Machine-learning estimates, not calculations

Task: estimate the surrogate r²SCAN+rVV10 result for P4/mmm CuAu(110) on Fm-3m HfO2(111) (remark: this method failed a lab check: work of separation).
Answer: interfacial work of separation 0.9 J m⁻²

Task: estimate the surrogate r²SCAN+rVV10 result for Na(110) on a Hf3Al3C5(0001) substrate.
Answer: interfacial work of separation 1 J m⁻²

Task: estimate the surrogate r²SCAN+rVV10 result for Pm-3m ThRh3(110) on Pnma K2SO4(100) (remark: this method failed a lab check: work of separation).
Answer: interfacial work of separation 0.7 J m⁻²

Q: What does surrogate r²SCAN+rVV10 give for IrGe(011) on a MgI2(0001) substrate (remark: this method failed a lab check: work of separation)?
A: The interfacial work of separation is 0.4 J m⁻².

Q: What does surrogate r²SCAN+rVV10 give for HfGeO4(001) on a Tl2O(0001) substrate?
A: The interfacial work of separation is 0.3 J m⁻².

Q: What does surrogate r²SCAN+rVV10 give for NbSe2(0001) on a Ca2Pt3O8(0001) substrate (remark: this method failed a lab check: work of separation)?
A: The interfacial work of separation is 0.6 J m⁻².

Q: What does surrogate r²SCAN+rVV10 give for CoAl(110) on La2SiO5(100) (X1 oxyorthosilicate structure) (remark: this method failed a lab check: a work of adhesion's change between two substrates)?
A: The interfacial work of separation is 1.1 J m⁻².

Q: What does surrogate r²SCAN+rVV10 give for MnAs(10-11) on an AcH2(111) substrate?
A: The interfacial work of separation is 1.6 J m⁻².

Q: What does surrogate r²SCAN+rVV10 give for SrAg5(0001) on a LaPd3(100) substrate?
A: The interfacial work of separation is 2.8 J m⁻².

Task: estimate the surrogate r²SCAN+rVV10 result for P6/mmm LaGa2(0001) on I4/mmm Ba4As2O(001) (remark: this method failed a lab check: work of separation).
Answer: interfacial work of separation 1.1 J m⁻²

Q: What does surrogate r²SCAN+rVV10 give for Zr(0001) on WO2(100) (tugarinovite structure) (remark: this method has passed no lab check, and failed one on pairs that react)?
A: The interfacial work of separation is 3.4 J m⁻².

Task: estimate the surrogate r²SCAN+rVV10 result for RbLaO2(10-14) on a SrMoO4(001) substrate.
Answer: interfacial work of separation 0.7 J m⁻²

Task: estimate the surrogate r²SCAN+rVV10 result for Fm-3m ZrN(100) on R3m MoS2(0001) (remark: this method failed a lab check: work of separation).
Answer: interfacial work of separation 1.1 J m⁻²

Q: What does surrogate r²SCAN+rVV10 give for RuAl(100) on a CaGe2O5(010) substrate (remark: this method failed a lab check: work of separation)?
A: The interfacial work of separation is 1.8 J m⁻².

Task: estimate the surrogate r²SCAN+rVV10 result for LaB6(111) on a Nb2GaC(0001) substrate.
Answer: interfacial work of separation 3.3 J m⁻²

Task: estimate the surrogate r²SCAN+rVV10 result for NaMgF3(010) on a BiGaO3(001) substrate.
Answer: interfacial work of separation 1 J m⁻²

Q: What does surrogate r²SCAN+rVV10 give for I41md NbP(001) on P213 PdGa(110)?
A: The interfacial work of separation is 3.5 J m⁻².

Task: estimate the surrogate r²SCAN+rVV10 result for BaAgP(10-10) on a PbCl2(100) substrate.
Answer: interfacial work of separation 1 J m⁻²

Task: estimate the surrogate r²SCAN+rVV10 result for LaCu2(0001) on a MnS(100) substrate (remark: this method failed a lab check: work of separation).
Answer: interfacial work of separation 1.4 J m⁻²

Q: What does surrogate r²SCAN+rVV10 give for YMg(110) on a Sc5Si3(0001) substrate?
A: The interfacial work of separation is 2.2 J m⁻².

Q: What does surrogate r²SCAN+rVV10 give for HfIr3(100) on a TiH2(101) substrate?
A: The interfacial work of separation is 4.4 J m⁻².

Q: What does surrogate r²SCAN+rVV10 give for HfRu(111) on a RuO2(101) substrate?
A: The interfacial work of separation is 4.7 J m⁻².

Task: estimate the surrogate r²SCAN+rVV10 result for LaSe(100) on a CuSbS2(001) substrate (remark: this method failed a lab check: work of separation).
Answer: interfacial work of separation 1.6 J m⁻²

Q: What does surrogate r²SCAN+rVV10 give for Ce(111) on TiO2(001) (brookite structure) (remark: this method failed a lab check: a work of adhesion's change between two substrates)?
A: The interfacial work of separation is 2.3 J m⁻².

Q: What does surrogate r²SCAN+rVV10 give for MoN(10-10) on a MgI2(01-11) substrate (remark: this method failed a lab check: work of separation)?
A: The interfacial work of separation is 0.7 J m⁻².

Q: What does surrogate r²SCAN+rVV10 give for Nb3Au(111) on a HfSi2(010) substrate?
A: The interfacial work of separation is 3.9 J m⁻².

Q: What does surrogate r²SCAN+rVV10 give for V6Si5(010) on a RbAlF4(001) substrate (remark: this method failed a lab check: work of separation)?
A: The interfacial work of separation is 0.2 J m⁻².

Q: What does surrogate r²SCAN+rVV10 give for KBr(110) on a cubic C(111) substrate?
A: The interfacial work of separation is 0.4 J m⁻².

Q: What does surrogate r²SCAN+rVV10 give for Sn(110) on a FeAl6(001) substrate?
A: The interfacial work of separation is 1.8 J m⁻².

Q: What does surrogate r²SCAN+rVV10 give for BeSe(111)A on a SrMoO4(001) substrate?
A: The interfacial work of separation is 0.6 J m⁻².

Task: estimate the surrogate r²SCAN+rVV10 result for Sr2Si(100) on a MgTi2O5(110) substrate.
Answer: interfacial work of separation 1.2 J m⁻²

Q: What does surrogate r²SCAN+rVV10 give for TiGa3(112) on an Au(100) substrate?
A: The interfacial work of separation is 2.5 J m⁻².